a MnSb(101̄0)/ZrSi₂(021) stack, coincidence cell 2 was studied in ML-r²SCAN+rVV10, where its shortest interfacial contact distance equals 2.45 Å. Within ML-r²SCAN+rVV10, a ScAlO₃(100)/SnO₂(101) stack is found to have a shortest interfacial contact distance of 1.93 Å. a ZnTe(111)B/NdCd(100) stack was studied in ML-r²SCAN+rVV10, where its shortest interfacial contact distance equals 2.73 Å. a LiF(100)/Ge₂Sb₂Te₅(0001) stack was studied in ML-r²SCAN+rVV10, where its shortest interfacial contact distance equals 3.25 Å. Pnma SrZrO3(001) on Im-3m Nb(100) was studied in ML-r²SCAN+rVV10, where its shortest interfacial contact distance equals 2.06 Å. a Co₂B(110)/SnO₂(110) stack was studied in ML-r²SCAN+rVV10, where its shortest interfacial contact distance equals 1.78 Å. a PtSb(101̄1)/Rb₂TeCl₆(110) stack was studied in ML-r²SCAN+rVV10, where its shortest interfacial contact distance equals 2.41 Å. Within ML-r²SCAN+rVV10, a HfH₂(101)/InVO₄(001) stack is found to have a shortest interfacial contact distance of 1.98 Å.